Rough figures, taken from calculations and perturbed at random

monoclinic HfO₂ [P2₁/c], complex of Ba at the Hf position and W at the Hf position by approximate HSE (remark: some electrons of Ba_Hf–W_Hf(-3) may be the host's own) -> transition level below conduction band (-2/-3) 0.25 eV
monoclinic hafnium zirconium oxide (HfZrO₄) [Pc], complex of Sc at the Hf position and Ta at the Hf position, ordered alloy structure by approximate HSE (remark: some electrons of Sc_Hf–Ta_Hf(-5) may be the host's own; some electrons of Ta_Hf(-4) may be the host's own) -> binding energy (positive if they attract) (Fermi level at the conduction band's bottom) -0.32 eV
alpha-Al₂O₃, complex of Mg at the Al position and a vacancy on the O sublattice by approximate HSE -> transition level above valence band (0/-1) 4.63 eV
baddeleyite (ZrO₂), complex of Ca at the Zr position and Y at the Zr position by approximate HSE (remark: the host may rearrange around Ca_Zr–Y_Zr(-1)) -> transition level above valence band (-1/-3) 1.82 eV
rhombohedral LiTaO₃ [R3c], diffusion of interstitial Br, 1- charge state by approximate r²SCAN (remark: In r2SCAN another form that isn't compact lies up to 0.5 eV below the one that the barrier counts from; The lowest form's or the saddle's largest moves, in the smaller cell and then in HSE06, add up to over 0.8 Å, so HSE06's value is less sure) -> migration barrier (in all three dimensions) 1.14 eV
gallium nitride (GaN), complex of Zn at the Ga position and a vacancy on the Ga sublattice by approximate HSE (remark: Zn_Ga–v_Ga can rearrange into a lower defect) -> transition level above valence band (-1/-2) 1.37 eV
4H-SiC [P63mc], vanadium (V, which isn't a vacancy) on Si's site next to interstitial F by approximate HSE -> transition level above valence band (-1/-2) 2.14 eV
α-quartz SiO₂ [P3₂21], complex of Mg at the Si position and S at the O position by approximate HSE -> binding energy (positive if they attract) (Mg_Si(-2) + S_O(0) → Mg_Si–S_O(-2)) 0.49 eV